Machine-learning estimates, not calculations

estimated r²SCAN+rVV10 gives cubic ErMg(100)/tetragonal ZrO2(001) (remark: this method failed a lab check: work of separation) a work of separation (WoS) of 2.92 J m⁻².
estimated r²SCAN+rVV10 predicts that cubic Co2MnGe(110)/cubic Nb(111) has a work of separation (WoS) of 4.17 J m⁻².
estimated r²SCAN+rVV10 gives cubic ThN(100)/tetragonal YSi2(101) a work of separation (WoS) of 1.7 J m⁻².
estimated r²SCAN+rVV10 predicts that Ta(110) on ThO2(110) (fluorite structure) (remark: this method failed a lab check: a work of adhesion's change between two substrates) has an interfacial cleavage energy of 1.6 J m⁻².
estimated r²SCAN+rVV10 gives tetragonal RuO2(100)/orthorhombic W2C(101) a work of separation (WoS) of 4.18 J m⁻².
estimated r²SCAN+rVV10 gives Pmmn TaNi3(001) on Pnma Ni3B(010) a work of separation (WoS) of 5.33 J m⁻².
estimated r²SCAN+rVV10 gives orthorhombic RuGa2(010)/rhombohedral KNO3(11-20) a work of separation (WoS) of 0.53 J m⁻².
estimated r²SCAN+rVV10 gives monoclinic ScTaO4(110)/tetragonal CuGaS2(110) a work of separation (WoS) of 1.01 J m⁻².
estimated r²SCAN+rVV10 gives tetragonal V8N(100)/cubic Nb(100) a work of separation (WoS) of 4.48 J m⁻².
estimated r²SCAN+rVV10 predicts that tetragonal TiSb2(101)/orthorhombic Bi2GeO5(100) (remark: this method failed a lab check: work of separation) has a work of separation (WoS) of 1.52 J m⁻².
estimated r²SCAN+rVV10 gives Pb(001) bonded to Sr-terminated SrVO3(001) (remark: this method has passed no lab check, and failed one on pairs that react) an interfacial cleavage energy of 0.59 J m⁻².
estimated r²SCAN+rVV10 predicts that hexagonal Tm(10-10)/tetragonal BaWO4(101) (remark: this method failed a lab check: work of separation) has a work of separation (WoS) of 1.24 J m⁻².
estimated r²SCAN+rVV10 predicts that CuZn(110) bonded to Si2N2O(010) (remark: this method failed its lab check) has an interfacial cleavage energy of 1.79 J m⁻².
estimated r²SCAN+rVV10 predicts that orthorhombic Pd3Te2(110)/cubic ThO2(111) (remark: this method failed a lab check: work of separation) has a work of separation (WoS) of 0.72 J m⁻².
estimated r²SCAN+rVV10 predicts that Pnma IrGe(101) on P-6m2 WC(10-10) has a work of separation (WoS) of 3.5 J m⁻².
estimated r²SCAN+rVV10 gives hexagonal Ru(0001)/hexagonal Ti3Al(0001) a work of separation (WoS) of 5.56 J m⁻².
estimated r²SCAN+rVV10 predicts that orthorhombic ZrO2(110)/tetragonal RbAlF4(001) has a work of separation (WoS) of 0.4 J m⁻².
estimated r²SCAN+rVV10 gives tetragonal W5Si3(101)/cubic LuMg(110) a work of separation (WoS) of 3.33 J m⁻².
estimated r²SCAN+rVV10 gives P42/mnm IrO2(100) on I4/mmm Cs2HgO2(101) (remark: this method failed a lab check: work of separation) a work of separation (WoS) of 0.58 J m⁻².
estimated r²SCAN+rVV10 gives cubic HgF2(110)/cubic Li2S(110) a work of separation (WoS) of 2.03 J m⁻².
estimated r²SCAN+rVV10 predicts that tetragonal Sr2ZnN2(001)/tetragonal BaWO4(001) has a work of separation (WoS) of 0.79 J m⁻².
estimated r²SCAN+rVV10 predicts that P6/mmm NbB2(0001) on Pm-3m Ti3InN(110) has a work of separation (WoS) of 6.07 J m⁻².
estimated r²SCAN+rVV10 predicts that cubic CdTe(110)/orthorhombic Au2O3(110) has a work of separation (WoS) of 1.88 J m⁻².
estimated r²SCAN+rVV10 predicts that hexagonal C(0001)/cubic Nb3Sn(111) has a work of separation (WoS) of 1 J m⁻².
estimated r²SCAN+rVV10 gives Pnnm OsSb2(110) on P21/m HfSe3(001) a work of separation (WoS) of 0.43 J m⁻².
estimated r²SCAN+rVV10 predicts that hexagonal Sm(0001)/trigonal TiSe2(0001) has a work of separation (WoS) of 2.54 J m⁻².
estimated r²SCAN+rVV10 gives trigonal CaCd2P2(10-11)/trigonal La2O2Se(01-11) a work of separation (WoS) of 1.16 J m⁻².
estimated r²SCAN+rVV10 predicts that Pnma TiB(001) on I-4 Ni3P(110) has a work of separation (WoS) of 4.58 J m⁻².
estimated r²SCAN+rVV10 gives cubic YbIn(110)/cubic TbMg(111) a work of separation (WoS) of 1.99 J m⁻².
estimated r²SCAN+rVV10 predicts that hexagonal YB2(10-11)/tetragonal In(101) has a work of separation (WoS) of 1.86 J m⁻².
estimated r²SCAN+rVV10 predicts that tetragonal MgSiAs2(110)/orthorhombic Bi2GeO5(110) has a work of separation (WoS) of 1.7 J m⁻².
estimated r²SCAN+rVV10 gives rhombohedral AlF3(10-11)/rhombohedral NaNO3(0001) a work of separation (WoS) of 0.81 J m⁻².